Output of a DFT surrogate for real and hypothetical materials (not calculations)

When SrZrO3/Ba0.5Pb0.5Sn0.5Ti0.5O3 on PbTiO3(001) is calculated with an ML model of a dielectric-dependent hybrid + spin-orbit coupling (remark: this method failed a lab check), the valence band offset ΔE_v (positive if lower in Ba₀.₅Pb₀.₅Sn₀.₅Ti₀.₅O₃) is -0.79 eV.
When SrHf₀.₅Ti₀.₅O₃/AgNb₀.₇₅Sb₀.₂₅O₃ on SrHf₀.₂₅Ge₀.₇₅O₃(001) is calculated with an ML model of a dielectric-dependent hybrid + spin-orbit coupling (remark: this method failed a lab check), the valence band offset ΔE_v (positive if lower in AgNb₀.₇₅Sb₀.₂₅O₃) is -0.80 eV.
We ran an ML model of a dielectric-dependent hybrid + spin-orbit coupling on AgNbO₃/SrZrO₃ on SrTiO₃(001) (remark: this method failed a lab check) and found that its valence band offset ΔE_v (positive if lower in SrZrO₃) is 1.29 eV.
We ran an ML model of a dielectric-dependent hybrid + spin-orbit coupling on β-Al₀.₅Ga₁.₅O₃/β-Al₀.₅In₀.₅GaO₃ on β-Al₀.₇₅Ga₁.₂₅O₃(001) (remark: this method failed a lab check) and found that its valence band offset ΔE_v (positive if lower in β-Al₀.₅In₀.₅GaO₃) is -0.30 eV.
We ran an ML model of a dielectric-dependent hybrid + spin-orbit coupling on NaNbO₃/SrZr₀.₂₅Ti₀.₇₅O₃ on YLuO₃(001) (remark: this method failed a lab check) and found that its valence band offset ΔE_v (positive if lower in SrZr₀.₂₅Ti₀.₇₅O₃) is 0.10 eV.
When β-AlGaO₃/β-Al₁.₅In₀.₂₅Ga₀.₂₅O₃ on β-Al₀.₇₅Ga₁.₂₅O₃(2̄01) is calculated with an ML model of a dielectric-dependent hybrid + spin-orbit coupling (remark: this method failed a lab check), the valence band offset ΔE_v (positive if lower in β-Al₁.₅In₀.₂₅Ga₀.₂₅O₃) is -0.08 eV.
We ran an ML model of a dielectric-dependent hybrid + spin-orbit coupling on KTaO₃/NaNbO₃ on SrTiO₃(001) (remark: this method failed a lab check) and found that its valence band offset ΔE_v (positive if lower in NaNbO₃) is -0.09 eV.
When β-Al₀.₇₅Ga₁.₂₅O₃/β-Al₁.₂₅In₀.₅Ga₀.₂₅O₃ on β-Al₀.₅Ga₁.₅O₃(2̄01) is calculated with an ML model of a dielectric-dependent hybrid + spin-orbit coupling (remark: this method failed a lab check), the valence band offset ΔE_v (positive if lower in β-Al₁.₂₅In₀.₅Ga₀.₂₅O₃) is -0.28 eV.
We ran an ML model of a dielectric-dependent hybrid + spin-orbit coupling on Y₀.₅Bi₀.₅ScO₃/KTa₀.₅Sb₀.₅O₃ on SrZr₀.₇₅Sn₀.₂₅O₃(001) (remark: this method failed a lab check) and found that its valence band offset ΔE_v (positive if lower in KTa₀.₅Sb₀.₅O₃) is 0.90 eV.
We ran an ML model of a dielectric-dependent hybrid + spin-orbit coupling on β-AlIn₀.₅Ga₀.₅O₃/β-Sc₂O₃ on β-Al₁.₂₅Ga₀.₇₅O₃(001) (remark: this method failed a lab check) and found that its valence band offset ΔE_v (positive if lower in β-Sc₂O₃) is 0.02 eV.
We ran an ML model of a dielectric-dependent hybrid + spin-orbit coupling on YInO3/Sr0.5Pb0.5SnO3 on PbHf0.75Ti0.25O3(001) (remark: this method failed a lab check) and found that its valence band offset ΔE_v (positive if lower in Sr₀.₅Pb₀.₅SnO₃) is -0.25 eV.
We ran an ML model of a dielectric-dependent hybrid + spin-orbit coupling on β-AlIn₀.₂₅Ga₀.₇₅O₃/β-AlGaO₃ on β-Ga₂O₃(001) (remark: this method failed a lab check) and found that its valence band offset ΔE_v (positive if lower in β-AlGaO₃) is -0.03 eV.
We ran an ML model of a dielectric-dependent hybrid + spin-orbit coupling on NaNbO₃/SrHf₀.₂₅Ge₀.₇₅O₃ on SrTiO₃(001) (remark: this method failed a lab check) and found that its valence band offset ΔE_v (positive if lower in SrHf₀.₂₅Ge₀.₇₅O₃) is -0.11 eV.
When KTa₀.₇₅Sb₀.₂₅O₃/BaGeO₃ on CaZr₀.₂₅Hf₀.₇₅O₃(001) is calculated with an ML model of a dielectric-dependent hybrid + spin-orbit coupling (remark: this method failed a lab check), the valence band offset ΔE_v (positive if lower in BaGeO₃) is -0.54 eV.
When PbSnO₃/Sr₀.₅Pb₀.₅ZrO₃ on YInO₃(001) is calculated with an ML model of a dielectric-dependent hybrid + spin-orbit coupling (remark: this method failed a lab check), the valence band offset ΔE_v (positive if lower in Sr₀.₅Pb₀.₅ZrO₃) is -0.39 eV.
We ran an ML model of a dielectric-dependent hybrid + spin-orbit coupling on BiInO₃/Ba₀.₅Sr₀.₅TiO₃ on AgTaO₃(001) (remark: this method failed a lab check) and found that its valence band offset ΔE_v (positive if lower in Ba₀.₅Sr₀.₅TiO₃) is 0.54 eV.